Properties predicted by machine learning for known or invented materials (not calculations):

We ran ML-DFT (r2SCAN) on ZnAl16Sn7O32 in Pm and found that its effective mass of holes is 4 m_0. We ran ML-DFT (r2SCAN) on Mg<sub>2</sub>SnSe<sub>4</sub> in Cmcm and found that its effective mass of holes is 0.9 m_0. We ran ML-DFT (r2SCAN) on Ba<sub>6</sub>HoRuRhO<sub>11</sub> in P-1 and found that its effective mass of holes is 9 m_0. We ran ML-r2SCAN+rVV10 on Mg<sub>2</sub>CdS<sub>3</sub> in Cc and found that its effective mass of holes is 1.5 m_0. We ran ML-r2SCAN+rVV10 on Rb4CdAs2 in R-3m and found that its effective mass of holes is 3.1 m_0. When YB<sub>2</sub>O<sub>4</sub>Cl in P3m1 is calculated with ML-DFT (r2SCAN), the effective mass of holes is 2.4 m_0. We ran ML-DFT (r2SCAN) on CaHg<sub>3</sub>Cl<sub>8</sub> in Pm-3m and found that its effective mass of holes is 2.1 m_0. We ran ML-DFT (r2SCAN) on LaPr<sub>3</sub>Co<sub>12</sub>O<sub>24</sub> in Cmmm and found that its effective mass of holes is 7 m_0.